Machine-learning estimates for materials that may not exist (not calculations)

ML-r2SCAN with HSE06 band edges predicts that PdSi in contact with c-BN(110) (remark: this method failed a lab check) has an electron Schottky barrier of 2.6 eV.
ML-r2SCAN with HSE06 band edges predicts that La5Si3 in contact with ZnO(0001) (remark: this method failed a lab check) has an electron Schottky barrier of -0.5 eV.
ML-r2SCAN with HSE06 band edges predicts that Pt2Ge in contact with 4H-SiC(000-1) (remark: this method failed a lab check) has an electron Schottky barrier of 1.0 eV.
ML-r2SCAN with HSE06 band edges gives Ti2N in contact with InP(001) (remark: this method failed a lab check) an electron Schottky barrier of 0.4 eV.
ML-r2SCAN with HSE06 band edges gives Sc3In on F-terminated diamond(110) (remark: this method failed a lab check) an electron Schottky barrier of 0.9 eV.
ML-r2SCAN with HSE06 band edges gives YCo5 in contact with Si(110) (remark: this method failed a lab check) an electron Schottky barrier of 0.5 eV.
ML-r2SCAN with HSE06 band edges predicts that TiTe in contact with GaN(0001) (remark: this method failed a lab check) has an electron Schottky barrier of 0.1 eV.
ML-r2SCAN with HSE06 band edges gives ScCo in contact with BeTe(001) (remark: this method failed a lab check) an electron Schottky barrier of 1.5 eV.
ML-r2SCAN with HSE06 band edges gives Nb3Ga in contact with 4H-SiC(000-1) (remark: this method failed a lab check) an electron Schottky barrier of 1.5 eV.
ML-r2SCAN with HSE06 band edges predicts that MgEr in contact with SiGe(001) (remark: this method failed a lab check; 4f levels left out) has an electron Schottky barrier of 0.3 eV.
ML-r2SCAN with HSE06 band edges predicts that HfIr3 in contact with β-Ga2O3(001) (remark: this method failed a lab check) has an electron Schottky barrier of 0.2 eV.
ML-r2SCAN with HSE06 band edges gives HfGa3 in contact with β-Ga2O3(001) (remark: this method failed a lab check) an electron Schottky barrier of 0.1 eV.